Surrogate-model predictions

{"formula": "α-CaF2", "case": "complex of Al on the Ca site and Ti on the Ca site (Al(Ca)–Ti(Ca))", "xc": "ML-estimated HSE06 hybrid DFT", "binding energy (positive means attraction) for neutral pair from neutral constituents [eV]": 0.67}
{"formula": "anatase (TiO2)", "case": "complex of Ca on the Ti site and an interstitial Ni atom (Ca(Ti)–Ni(i))", "xc": "ML-HSE06 hybrid DFT", "binding energy (positive means attraction) for neutral pair from neutral constituents [eV]": 3.89}
{"formula": "alpha-Al2O3", "sg": "R-3c", "case": "I on O's site next to a vacancy of O", "xc": "ML-HSE06 hybrid DFT", "remark": "shallow levels aren't counted", "(2-/3-) defect level above the top of the valence band [eV]": 7.98}
{"formula": "diamond cubic Si", "sg": "Fd-3m", "case": "interstitial Co next to interstitial vanadium (V, which isn't a vacancy)", "xc": "estimated HSE06 hybrid DFT", "binding energy (positive means attraction) for Co(i)^+ + vanadium(i)^0 → (Co(i)-vanadium(i))^+ [eV]": 0.59}
{"formula": "MgO", "case": "vacancy-assisted diffusion of substitutional Re on Mg sites, q = 0", "xc": "ML-estimated r2SCAN meta-GGA", "migration barrier [eV]": 3.38}
{"formula": "alpha-quartz SiO2", "sg": "P3221", "case": "P on O's site next to interstitial N", "xc": "estimated HSE06 hybrid DFT", "binding energy (positive means attraction) for P(O)^+ + N(i)^2+ → (P(O)-N(i))^3+ [eV]": 2.41}
{"formula": "beta-Ga2O3", "case": "complex of Ca on the Ga site and a missing Ga atom (Ca(Ga)–v(Ga))", "xc": "ML-estimated HSE06 hybrid DFT", "binding energy (positive means attraction) for Ca(Ga)^- + v(Ga)^- → (Ca(Ga)-v(Ga))^2- [eV]": 0.02}
{"formula": "Ge", "case": "complex of an In substitutional and a Si substitutional (In(Ge)–Si(Ge))", "xc": "ML-HSE06 hybrid DFT", "binding energy (positive means attraction) for n-type limit, E_F = E_c [eV]": 0}
{"formula": "C", "sg": "Fd-3m, No. 227", "case": "B interstitial migration, diamond-cubic, q = -2", "xc": "estimated r2SCAN meta-GGA", "migration barrier [eV]": 2.67}
{"formula": "monoclinic HfO2", "sg": "P21/c, No. 14", "case": "complex of Lu on the Hf site and the Hf self-interstitial (Lu(Hf)–Hf(i))", "xc": "surrogate HSE06 hybrid DFT", "binding energy (positive means attraction) for Fermi level at the host's own trapped hole's level [eV]": 0.86}
{"formula": "ZnTe", "sg": "F-43m", "case": "H migration by the interstitial mechanism, zinc-blende, charge -1", "xc": "ML-r2SCAN meta-GGA", "migration barrier [eV]": 0.86}
{"formula": "InP", "case": "complex of Mo on the In site and Si on the In site (Mo(In)–Si(In))", "xc": "ML-predicted HSE06 hybrid DFT", "binding energy (positive means attraction) for Mo(In)^+ + Si(In)^+ → (Mo(In)-Si(In))^2+ [eV]": -0.2}